Mn$_{2}$InCr$_{3}$Se$_{8}$ in R$\bar{3}$m, for T = 300 K by ML-DFT-r2SCAN → thermal diffusivity α (lattice only) 4.0 mm²/s
hexagonal perovskite Ba$_{3}$LaRu$_{2}$O$_{9}$, for T = 300 K by ML-DFT-r2SCAN → thermal diffusivity α (lattice only) 0.56 mm²/s
Li4Y3Si3O12Br in P-43n, at 300 K by ML-DFT-r2SCAN → thermal diffusivity α (lattice only) 1.26 mm²/s
Sc$_{29}$Ga$_{2}$S$_{21}$N$_{17}$ in P4/mmm, for T = 300 K by ML-DFT-r2SCAN → thermal diffusivity α (lattice only) 2.66 mm²/s
BeZn$_{5}$Cr$_{3}$InS$_{12}$ in P$\bar{4}$3m, for T = 300 K by ML-DFT-r2SCAN → thermal diffusivity α (lattice only) 6.4 mm²/s
MgGa$_{2}$TeO$_{6}$ in C2/c, for T = 300 K by ML-DFT-r2SCAN → thermal diffusivity α (lattice only) 2.77 mm²/s
Sr$_{3}$W$_{2}$Se$_{9}$ in P6$_{3}$/mmc, for T = 300 K by ML-DFT-r2SCAN → thermal diffusivity α (lattice only) 0.366 mm²/s
ZrC7O16 in P-1, at 300 K by ML-DFT-r2SCAN → thermal diffusivity α (lattice only) 0.66 mm²/s